Rough figures, taken from calculations and perturbed at random

Formula; Symmetry; Case; Functional; Remark; Result
zircon, ZrSiO4; -; F on O's site next to La on Zr's site; approximate HSE06; -; defect-pair binding energy for F_O(+1) + La_Zr(-1) → F_O–La_Zr(0) 0.77 eV
hexagonal La2O3; P-3m1; Ge at a La site paired with a La vacancy; approximate HSE06; "the host may rearrange around Ge_La–v_La(0); Ge_La–v_La can rearrange into a lower defect; the host may rearrange around v_La(0)"; charge-neutral pair binding energy 3.14 eV
h-BN; P63/mmc; complex of Mg at a B site and substitutional O on the N sublattice; approximate HSE06; -; binding energy of the complex formed via Mg_B(-1) + O_N(0) → Mg_B–O_N(-1) 3.68 eV
cubic Y2O3; -; nearest-neighbor pair of a Zr atom occupying an Y site and Al in place of one Y atom; approximate HSE06; -; ε(+1/0) above the valence band maximum 5.18 eV
HfO2; Pca21; carbon on the oxygen site next to lanthanum in place of one hafnium atom; approximate HSE06; "the host may rearrange around C_O–La_Hf(+5); C_O–La_Hf(+5) may not be converged"; ε(+5/+1) referenced to the valence band edge 2.88 eV
wurtzite GaN; -; Cd on Ga's site next to Si on Ga's site; approximate HSE06; -; binding energy when E_F lies at the conduction band's bottom 0.72 eV
germanium; -; Bi on Ge's site next to a vacancy of Ge; approximate HSE06; -; pair binding energy at total charge -2 2.01 eV
wurtzite AlN; P63mc; Sc_Al-Sc_Al complex; approximate HSE06; -; binding energy (positive if they attract) (between neutral defects) 0.04 eV
monoclinic ZrO2; -; Ca atom occupying a Zr site next to an extra, interstitial F atom; approximate HSE06; "Ca_Zr–F_i can rearrange into a lower defect; F_i can rearrange into a lower defect"; complex binding energy, Ca_Zr(-2) + F_i(-1) → Ca_Zr–F_i(-3) 0.04 eV
theta-Al2O3; C2/m; complex of interstitial H and a vacancy on the Al sublattice at nearest-neighbour separation; approximate HSE06; -; transition level above valence band (0/-1) 0.47 eV
Hf0.5Zr0.5O2 in hafnia's polar orthorhombic form, with Hf and Zr in alternate (001) planes; -; one Al atom in place of a host Hf atom and one Sc atom in place of a host Hf atom on neighbouring sites; approximate HSE06; -; energy lowering upon pairing, Al_Hf(-1) + Sc_Hf(-1) → Al_Hf–Sc_Hf(-2) 0.14 eV
zinc-blende GaAs; -; O occupying one As site immediately neighbouring one Cu atom in place of a host Ga atom; approximate HSE06; the host may rearrange around O_As(-1); binding energy (Fermi level at the conduction band's bottom) 0.34 eV
rhombohedral LaAlO3; R-3c; vacancy left by a missing Al atom and a single Ca atom replacing La side by side; approximate HSE06; the host may rearrange around Ca_La–v_Al(0); distance of the 0/-4 level below the conduction band 3.68 eV
hafnon (HfSiO4); -; single Si vacancy directly beside the O monovacancy; approximate HSE06; "the host may rearrange around v_O–v_Si(+1); v_O–v_Si can rearrange into a lower defect"; transition level above valence band (+1/-2) 2.96 eV
TaC; -; B_C-V_C pair, rock-salt; approximate r2SCAN; -; activation energy for migration (in all three dimensions) 4 eV
beta-Si3N4; P63/m; C_N-Si_N pair; approximate HSE06; -; binding energy at E_F = mid-gap 2.28 eV
wurtzite BeO; -; complex of the O vacancy and a vacant O site; approximate HSE06; -; fixed-charge binding energy (q = -2) 1.23 eV
Ga2O3; C2/m; Ta migration by the interstitial mechanism, β-phase, charge +3; approximate HSE06; In r2SCAN a form with the displaced host atom further from the guest, or the host further rearranged, lies up to 0.5 eV below the lowest compact form; migration barrier (along [0 0 1]) 1.04 eV
bixbyite In2O3; -; interstitial F atom with Sn at a site normally held by In as its nearest neighbour; approximate HSE06; F_i can rearrange into a lower defect; binding energy (positive if they attract) (Fermi level at the conduction band's bottom) -0.15 eV
diamond cubic Si; Fd-3m; Ge on Si's site next to Te on Si's site; approximate HSE06; -; neutral complex dissociation energy 0 eV
InGaAs2; -; Ca(i) with charge +2, ordered zinc-blende; approximate HSE06; -; migration enthalpy (within the (0 0 1) plane) 1.1 eV
GeO2; P3121; migration of interstitial Br, α-quartz, charge -1; approximate r2SCAN; -; migration barrier (along [0 0 1]) 0.24 eV
4H-SiC; P63mc; complex of the Mg_Si substitutional defect and the Mg_Si substitutional defect at nearest-neighbour separation; approximate HSE06; Mg_Si–Mg_Si can rearrange into a lower defect; reaction energy gain for Mg_Si(0) + Mg_Si(0) → Mg_Si–Mg_Si(0) 0.32 eV
2H-WSe2; -; O on the Se site paired with a P atom occupying a Se site; approximate HSE06; -; binding energy (positive if they attract) (O_Se(0) + P_Se(0) → O_Se–P_Se(0)) 0.32 eV